amorphous Pb79Hf21 oxide; ML-r2SCAN with HSE06's shift (remark: a learned potential made the glass; this method failed a lab check); predicted Tauc gap: 2.77 eV
glassy phosphorus silicon scandium oxide (P₀.₅₅Si₀.₃₁Sc₀.₁₄O₂.₂₀₅); ML-r2SCAN with HSE06's shift (remark: a learned potential made the glass; this method failed a lab check); predicted Tauc gap: 6.61 eV